Estimates for ideal, clean interfaces

| Formula | Functional | Remark | W_sep [J m-2] |
|---|---|---|---|
| hexagonal Hf5Ge3(10-10)/orthorhombic Bi2GeO5(110) interface | estimated r2SCAN+rVV10 | this method failed a lab check: work of separation | 3.63 |
| Fm-3m Cu(110) on Pa-3 PdAs2(100) | estimated r2SCAN+rVV10 | - | 2.22 |
| orthorhombic Ca2Si(001)/hexagonal CuI(11-20) interface | estimated r2SCAN+rVV10 | - | 1.12 |
| R-3m Bi(0001) on I4/mmm NbPd3(001) | estimated r2SCAN+rVV10 | - | 1.5 |
| orthorhombic HfSi2(021)/orthorhombic CaSnO3(001) interface | estimated r2SCAN+rVV10 | this method failed a lab check: work of separation | 1.98 |
| rhombohedral PtCoO2(01-12)/hexagonal Nb2AlC(10-10) interface | estimated r2SCAN+rVV10 | - | 2.27 |
| rhombohedral CaSnO3(0001)/hexagonal WS2(0001) interface | estimated r2SCAN+rVV10 | - | 0.46 |
| V(110) on SrVO3(110) (cubic perovskite structure) | estimated r2SCAN+rVV10 | this method has passed no lab check, and failed one on pairs that react | 3.08 |
| P-31m Ta2N(10-10) on Pmc21 InGaN2(010) [wurtzite (10-10)] | estimated r2SCAN+rVV10 | this method failed a lab check: work of separation | 3.14 |
| tetragonal FePt(001)/tetragonal Cu2HgGeS4(110) interface | estimated r2SCAN+rVV10 | this method failed a lab check: work of separation | 2.59 |
| orthorhombic PdSi(101)/tetragonal Hf2Si(211) interface | estimated r2SCAN+rVV10 | - | 3.23 |
| orthorhombic HfSi2(021)/cubic TmMg(110) interface | estimated r2SCAN+rVV10 | - | 2.96 |
| CaWO4(112) (scheelite structure) covered by Ni(001) | estimated r2SCAN+rVV10 | this method failed a lab check: a work of adhesion's change between two substrates | 1.11 |
| Cmcm ScSi(111) on P63/mmc PtSb(10-10) | estimated r2SCAN+rVV10 | - | 1.66 |
| cubic Pd3Sn(111)/hexagonal AgCoO2(0001) interface | estimated r2SCAN+rVV10 | this method failed a lab check: work of separation | 2.35 |
| Fm-3m Ag(110) on P6/mmm ScB2(11-20) | estimated r2SCAN+rVV10 | - | 2.24 |
| hexagonal NbAu2(11-20)/hexagonal NbB2(11-20) interface | estimated r2SCAN+rVV10 | - | 3.86 |
| Na(110) on Ti-ended CaTiO3(010) (orthorhombic perovskite structure) | estimated r2SCAN+rVV10 | this method failed a lab check: a work of adhesion's change between two substrates | 1.16 |
| R-3m RbErO2(0001) on R-3m SmSI(0001) | estimated r2SCAN+rVV10 | - | 0.28 |
| cubic InAs(110)/tetragonal CsAuCl3(112) interface | estimated r2SCAN+rVV10 | - | 0.58 |
| orthorhombic TiGe2(010)/hexagonal C(0001) interface | estimated r2SCAN+rVV10 | - | 0.38 |
| cubic ThGe(100)/tetragonal Mo2N(101) interface | estimated r2SCAN+rVV10 | - | 3.43 |
| cubic Nb3Ge(100)/cubic SmRh(100) interface | estimated r2SCAN+rVV10 | - | 4.76 |
| orthorhombic HfSi2(001)/cubic PbSe(100) interface | estimated r2SCAN+rVV10 | this method failed a lab check: work of separation | 0.96 |